β-Al0.75Ga1.25O3–β-Al1.25In0.25Ga0.5O3 heterointerface, pseudomorphic on β-Al1.25In0.5Ga0.25O3(010); an ML model of a dielectric-dependent hybrid+SOC (remark: this method failed a lab check); electron barrier from the first layer into the second -0.02 eV
β-Al0.75In0.25GaO3–β-Al1.5In0.5O3 heterointerface, pseudomorphic on β-Al0.25In0.25Ga1.5O3(−201); an ML model of a dielectric-dependent hybrid+SOC (remark: this method failed a lab check); electron barrier from the first layer into the second 0.51 eV
β-Al0.75Ga1.25O3–β-Al1.25In0.5Ga0.25O3 heterointerface, pseudomorphic on β-AlIn0.25Ga0.75O3(−201); an ML model of a dielectric-dependent hybrid+SOC (remark: this method failed a lab check); electron barrier from the first layer into the second 0.04 eV
LaSc0.5In0.5O3–La0.5Bi0.5In0.5Lu0.5O3 heterointerface, pseudomorphic on BaHf0.25Ti0.75O3(001); an ML model of a dielectric-dependent hybrid+SOC (remark: this method failed a lab check); electron barrier from the first layer into the second -1.52 eV
β-Al1.5In0.5O3–β-Ga2O3 heterointerface, pseudomorphic on β-Al0.5Ga1.5O3(−201); an ML model of a dielectric-dependent hybrid+SOC (remark: this method failed a lab check); electron barrier from the first layer into the second -0.96 eV
KTa0.5Nb0.5O3–PbSnO3 heterointerface, pseudomorphic on SrTiO3(001); an ML model of a dielectric-dependent hybrid+SOC (remark: this method failed a lab check); electron barrier from the first layer into the second 0.47 eV
LaInO3–LaAl0.5Y0.5O3 heterointerface, pseudomorphic on KTaO3(001); an ML model of a dielectric-dependent hybrid+SOC (remark: this method failed a lab check); electron barrier from the first layer into the second 1.57 eV
AgNbO3/SrZr0.5Hf0.5O3 on YScO3(001); an ML model of a dielectric-dependent hybrid+SOC (remark: this method failed a lab check); electron barrier from the first layer into the second 2.64 eV